Machine-learning estimates, not calculations

{"formula": "Zr5Al3C(10-10)/Cu3TaSe4(110) interface", "xc": "ML-estimated r²SCAN+rVV10", "remark": "this method failed a lab check: work of separation", "W_sep [J/m2]": 1.83}
{"formula": "ErMg(100)/LuPd(100) interface", "xc": "ML-estimated r²SCAN+rVV10", "W_sep [J/m2]": 2.88}